Estimates for ideal, clean interfaces

| Compound | Functional | Remark | Separation work [J/m²] |
|---|---|---|---|
| TaTe4(100) [P4/mcc] with a PdGa(110) [P2_13] overlayer | ML-estimated r²SCAN+rVV10 | - | 1.11 |
| RuTe2(111) [Pa-3] with a MoSi2(110) [I4/mmm] overlayer | ML-estimated r²SCAN+rVV10 | this method failed a lab check: work of separation | 1.85 |
| Fm-3m Li2Te(110) on F-43m BN(110) | ML-estimated r²SCAN+rVV10 | - | 0.4 |
| BaSnO3(110) [Pm-3m] with a Ti3AlC(110) [Pm-3m] overlayer | ML-estimated r²SCAN+rVV10 | this method failed a lab check: work of separation | 3.9 |
| TaMoN(001) [P4/nmm] with a Cr5B3(112) [I4/mcm] overlayer | ML-estimated r²SCAN+rVV10 | - | 3.17 |
| CuAu3(100) [Pm-3m] with a MoP(0001) [P-6m2] overlayer | ML-estimated r²SCAN+rVV10 | - | 4.02 |
| SrHCl(001) [P4/nmm] with a ThOS(001) [P4/nmm] overlayer | ML-estimated r²SCAN+rVV10 | - | 0.94 |
| InSe(0001) [P-6m2] with a W2C(101) [Pbcn] overlayer | ML-estimated r²SCAN+rVV10 | this method failed a lab check: work of separation | 1.5 |